Estimates from a network trained on simulations for known or invented materials.

Within ML-DFT-r2SCAN, Mn6CoRh [P4/mmm] is found to have an interband contribution to ε_2 at 1.5 eV of 32.6.
Within ML-DFT-r2SCAN, Mn4Ni2Ga3 [C2/m] is found to have an interband contribution to ε_2 at 1.5 eV of 23.2.